Machine-learning estimates for known or invented materials

ML-HSE06 run on monoclinic gallium metaphosphate in P21/c finished: estimated band gap = 7.35 eV
ML-HSEsol run on KLi11Ga4F24 in R3 finished: estimated band gap = 9.08 eV
ML-HSE06 run on rhombohedral Ac1 B4 O12 V3 in R3 finished: estimated band gap = 2.97 eV
ML-GW (G0W0@r2SCAN) run on orthorhombic O4 Zn3 in Cmmm finished: estimated band gap = 1.98 eV
ML-HSE06 run on tetragonal Mn1 S2 Zn1 in P-4m2 finished: estimated band gap = 3.49 eV
ML-HSE06 run on orthorhombic Ba2 K1 Se5 Sn1 in Cmc21 finished: estimated band gap = 0.00 eV
ML-HSE06 run on TaAl3Sb2O12 in P-1 finished: estimated band gap = 4.57 eV
ML-HSE06 run on monoclinic La4 Pt1 S1 Si2 in P2/m finished: estimated band gap = 0.00 eV
ML-HSE06 run on Ca6Ni18Sn3Ge8 in C2 finished: estimated band gap = 0.00 eV
ML-G0W0 with spin-orbit coupling run on triclinic Ag1 Al1 Se1 Te1 in P1 finished: estimated band gap = 2.38 eV
ML-HSE06 run on Ga2Mo3O12 in R-3 finished: estimated band gap = 5.33 eV
ML-HSE06 run on trigonal As1 Cu1 Se1 Te1 in P3m1 finished: estimated band gap = 0.68 eV
ML-HSE06 run on orthorhombic C1 I1 Li10 N5 Zn1 in Amm2 finished: estimated band gap = 3.13 eV
ML-HSE06 run on trigonal As5 Cs3 O9 in P31m finished: estimated band gap = 4.56 eV
ML-HSE06 run on C22H20Np2O18U2 in P-1 finished: estimated band gap = 2.93 eV
ML-GW (G0W0@r2SCAN) run on AgZn2GaS4 in I-42m finished: estimated band gap = 2.88 eV